Surrogate-model predictions

Q: What does ML-predicted hybrid DFT (HSE06) give for the P–Ga complex (P_{Si}–Ga_{Si}) in diamond cubic elemental silicon?
A: The pair binding energy (positive means attraction) for p-type limit, EF = Ev is 0.78 eV.

Task: estimate the ML-estimated hybrid DFT (HSE06) result for Al on Hf's site next to W on Zr's site in HfZrO4 (Pc) (an ordered alloy).
Answer: pair binding energy (positive means attraction) for Al_{Hf}′ + W_{Zr}× ⇌ (Al_{Hf}-W_{Zr})′ 0.09 eV

Task: estimate the ML-predicted hybrid DFT (HSE06) result for the Nb–In complex (Nb_{Zr}–In_{Zr}) in monoclinic zirconium(IV) oxide.
Answer: pair binding energy (positive means attraction) for In_{Zr}× + Nb_{Zr}• ⇌ (In_{Zr}-Nb_{Zr})• 0.13 eV

Q: What does ML-hybrid DFT (HSE06) give for the Re–Re complex (Re_{Mo}–Re_{Mo}) in 2H-moly disulfide?
A: The pair binding energy (positive means attraction) for Re_{Mo}× + Re_{Mo}× ⇌ (Re_{Mo}-Re_{Mo})× is 0.26 eV.

Q: What does surrogate hybrid DFT (HSE06) give for N on O's site next to a vacancy of O in monoclinic HfO2 (P21/c)?
A: The pair binding energy (positive means attraction) for N_{O}•• + v_{O}•• ⇌ (N_{O}-v_{O})•••• is -0.38 eV.

Q: What does ML-estimated hybrid DFT (HSE06) give for the Mn–Si complex (Mnᵢ–Si_{O}) in beta-gallium sesquioxide?
A: The pair binding energy (positive means attraction) for Si_{O}•••• + Mnᵢ•• ⇌ (Si_{O}-Mnᵢ)•••••• is -1.83 eV.

Task: estimate the estimated hybrid DFT (HSE06) result for P on Cd's site next to interstitial F in zinc-blende CdTe (F-43m).
Answer: pair binding energy (positive means attraction) for n-type limit, EF = Ec 0.13 eV

Task: estimate the ML-estimated hybrid DFT (HSE06) result for the Ti–Se complex (Ti_{In}–Se_{O}) in bixbyite diindium trioxide.
Answer: pair binding energy (positive means attraction) for neutral pair from neutral constituents 0.14 eV